Estimates from a network trained on simulations (not simulated directly):

ZnCd4Te5 (R3m) / ML-DFT-HSE06 / predicted band gap: 1.59 eV
Ca2ZnFeO6 (P222) / ML-DFT-HSE06 / predicted band gap: 0.10 eV